Surrogate-model predictions

ML-predicted r²SCAN+rVV10 gives cubic TaN (100)/Chevrel-phase Mo3Te4 (10-11) a work of separation of 1.47 J m-2.
ML-predicted r²SCAN+rVV10 predicts that hexagonal C (0001)/hexagonal La (0001) has a work of separation of 0.91 J m-2.
ML-predicted r²SCAN+rVV10 gives hexagonal TaSi2 (10-10)/cubic RbBr (100) (remark: this method failed a lab check: work of separation) a work of separation of 0.7 J m-2.
ML-predicted r²SCAN+rVV10 gives tetragonal V3B2 (110)/hexagonal Ta2AlC (0001) a work of separation of 6.04 J m-2.